Approximate values from a learned model for real and hypothetical materials:

We ran ML-r2SCAN+rVV10 on orthorhombic NaGaTeO (Pna2₁) (temperature: 300) and found that its κL (avg., isotopically pure, 300 K, r2SCAN-BTE) is 2.62 W m-1 K-1.